# Properties predicted by machine learning

When CrRh₃ (space group Pm3̄m) is calculated with ML-DFT-r2SCAN, the predicted band gap is 0.0 eV.